Surrogate-model predictions

a fcc Rh (111)/orthorhombic CaSc2O4 (001) junction was studied in surrogate r2SCAN+rVV10 (remark: this method failed a lab check: work of separation), where its ideal work of separation equals 1.57 J/m².
P63/mcm Ti5Si3(10-10) on P42/nmc ZrO2(001) was studied in surrogate r2SCAN+rVV10 (remark: this method failed a lab check: work of separation), where its ideal work of separation equals 2.73 J/m².
a trigonal HfTe2 (0001)/orthorhombic Ag2SeO4 (001) junction was studied in surrogate r2SCAN+rVV10 (remark: this method failed a lab check: work of separation), where its ideal work of separation equals 0.38 J/m².
Within surrogate r2SCAN+rVV10, a tetragonal SnF4 (001)/rock-salt KH (100) junction is found to have an ideal work of separation of 0.46 J/m².
a Re (0001) coating on Ta2O5 (111) was studied in surrogate r2SCAN+rVV10 (remark: this method failed a lab check: a work of adhesion's change between two substrates), where its ideal work of separation equals 1.4 J/m².
Within surrogate r2SCAN+rVV10, Cmcm Pd3Te2(110) on I4/mmm Ca4As2O(101) (remark: this method failed a lab check: work of separation) is found to have an ideal work of separation of 1.28 J/m².
Within surrogate r2SCAN+rVV10, Pm-3m YZn(111) on P6/mmm TaB2(10-11) is found to have an ideal work of separation of 2.9 J/m².
an orthorhombic AlTaO4 (010)/rhombohedral AgScO2 (01-12) junction was studied in surrogate r2SCAN+rVV10, where its ideal work of separation equals 1.54 J/m².
Within surrogate r2SCAN+rVV10, an orthorhombic NiGe (101)/hexagonal PbI2 (0001) [4H polytype] junction (remark: this method failed a lab check: work of separation) is found to have an ideal work of separation of 0.64 J/m².
a tetragonal Sn (100)/β′-TaRu (101) junction was studied in surrogate r2SCAN+rVV10, where its ideal work of separation equals 2.86 J/m².
Within surrogate r2SCAN+rVV10, a cubic NbN (100)/hexagonal Co (10-11) junction is found to have an ideal work of separation of 2.8 J/m².
Within surrogate r2SCAN+rVV10, an orthorhombic InS (101)/chalcopyrite MgGeP2 (100) junction is found to have an ideal work of separation of 0.92 J/m².
Within surrogate r2SCAN+rVV10, a cubic Ta3Al2C (100)/pyrochlore Gd2Ti2O7 (100) junction (remark: this method failed a lab check: work of separation) is found to have an ideal work of separation of 2.23 J/m².
a hexagonal LiPd (10-10)/cubic BaMoO3 (100) junction was studied in surrogate r2SCAN+rVV10, where its ideal work of separation equals 2.06 J/m².
Within surrogate r2SCAN+rVV10, a hexagonal SrPd5 (10-10)/rhombohedral Ti5Al2C3 (0001) junction is found to have an ideal work of separation of 5.05 J/m².
Within surrogate r2SCAN+rVV10, an Y (0001) coating on Pb-ended PbTiO3 (100) (remark: this method failed a lab check: a work of adhesion's change between two substrates) is found to have an ideal work of separation of 1.86 J/m².